Properties predicted by machine learning for materials that may not exist (not simulated directly).

Compound & Space group & Case & Method & Remark & Result \\
\hline
LiAgGa$_{2}$Se$_{4}$ (101) & No. 82 & from the bulk band edges & ML-HSE06 & - & ionization energy 6.1 eV \\
Ga$_{0.09}$Ge$_{0.2}$As$_{0.71}$ glass & - & - & ML-r2SCAN with HSE06's shift & a learned potential made the glass; this method failed a lab check & predicted Tauc bandgap E$_{g}$ 0.9 eV \\
C$_{12}$H$_{16}$I$_{3}$NaMnO$_{15}$ & No. 1 & - & ML-r2SCAN+U+rVV10 & - & G 9 GPa \\
ordered LaSe$_{0.25}$S$_{0.75}$ (111) & No. 221 & - & ML-r2SCAN+rVV10 & - & work function 3.1 eV \\
Hf3Ta2B6 & I-4m2 & - & ML-r2SCAN & - & electrical resistivity at 300 K 14 micro-ohm cm \\
Rb$_{4}$TeSeSO & No. 2 & - & ML-HSE06 & - & predicted E$_{gap}$ 2.2 eV \\
SiCaO$_{x}$N$_{y}$ glass (Si:Ca = 66:34, O:N = 60:40) & - & - & ML-r2SCAN+rVV10 & a learned potential made the glass & Young's modulus (Y) 109 GPa \\
GaPdAu$_{2}$ & No. 123 & - & ML-r2SCAN & - & plasma frequency 6.6 eV \\
Mg$_{2}$RhPt (110) & No. 225 & - & ML-r2SCAN & - & work function 4.3 eV \\
PtTe$_{2}$ monolayer/Sn(100) & - & - & ML-r2SCAN+rVV10 with HSE06 band edges & this method failed a lab check & electron injection barrier 0.7 eV \\
In$_{2}$GaFeNiO$_{7}$ & No. 55 & - & ML-r2SCAN+U & - & valence-band hole effective mass 4 mₑ \\
KLiSeO$_{3}$·2H$_{2}$O & No. 1 & - & ML-HSE06 & - & predicted E$_{gap}$ 6.1 eV \\
YSc(BO$_{3}$)$_{2}$ & No. 148 & - & ML-DD-RSH-CAM with spin-orbit coupling & - & predicted E$_{gap}$ 8.7 eV \\
LaSiC$_{6}$ & No. 191 & - & ML-PBEsol & - & G 74 GPa \\
Br-doped Ru at 800 K & - & - & ML-r2SCAN & - & ΔG$_{seg}$ (bulk → GB) -1.5 eV \\
Zr$_{5}$Ti$_{7}$O$_{24}$ & No. 7 & Ti–Zr antisite pair, charge: 0 & ML-r2SCAN & - & formation energy of a close antisite pair -0.1 eV \\
amorphous As62Ca25Ge13 oxynitride with 29% N & - & - & ML-r2SCAN with HSE06's shift & a learned potential made the glass; this method failed a lab check & predicted Tauc bandgap E$_{g}$ 3.8 eV \\
cubic NaCl(100) on a monoclinic As$_{2}$Te$_{3}$(001) substrate & - & - & ML-r2SCAN+rVV10 with HSE06 band edges & - & valence band step from As$_{2}$Te$_{3}$ to NaCl -2.8 eV \\
Au$_{5}$Ta$_{3}$O$_{10}$ & No. 12 & - & ML-r2SCAN+U & - & bulk modulus 113 GPa \\
Rb2PdSi5S12 & P4/nbm & (001) surface & ML-r2SCAN+rVV10 & - & surface energy per unit area 0.2 J m⁻² \\
Y$_{3}$FeS$_{6}$ & No. 2 & - & ML-r2SCAN & - & valence-band hole effective mass 2.3 mₑ \\
Ag$_{2}$CdSiSeSn$_{3}$ & No. 8 & point defect Co$_{\mathrm{Sn}}$ & ML-HSE06 & further charges may be stable & charge-state transition level (0/-) referenced to the VBM 0.2 eV \\
Ca$_{3}$MnAl$_{2}$Co$_{2}$O$_{11}$ (100) & No. 115 & - & ML-BEEF-vdW, on RPBE's structures & - & energy of adsorption E$_{ad}$ of sulfur at the BEEF-vdW level -0.6 eV \\
Fm-3m Na2Se(110) on Fm-3m NaCl(100) & - & - & ML-r2SCAN+rVV10 with HSE06 band edges & - & valence band step from NaCl to Na$_{2}$Se 2.7 eV \\